Calculated results with some random noise added

| compound | symmetry | case | theory | result |
|---|---|---|---|---|
| ferroelectric orthorhombic HfO2 | - | N substituting for O paired with one F atom in place of a host O atom at nearest-neighbour distance | approximate HSE06 | transition level above valence band (+4/+2) 1.66 eV |
| α-Al2O3 | R-3c | Ga on Al's site next to Zr on Al's site | approximate HSE06 | reaction energy gain for Ga_Al(0) + Zr_Al(-1) → Ga_Al–Zr_Al(-1) 1.3 eV |